A fitted model's guesses for real and hypothetical materials (not first-principles results).

## Te (10-10)/ZrCoBi (110) junction
ML-r²SCAN+rVV10 with HSE06 band edges results
valence-band offset (film minus the substrate): 0.45 eV